SrAl4Ga3Pd3 (Pmm2); ML-DFT-PBEsol; formation energy -0.59 eV per atom